{"compound": "Cd₀.₇₅Zn₀.₂₅Se/CdSe interface, (001) orientation, at the in-plane lattice constant of CdTe", "method": "ML-HSE06 with spin–orbit coupling", "remark": "this method failed a lab check", "CBO (CdSe − Zn₀.₂₅Cd₀.₇₅Se) [eV]": -0.05}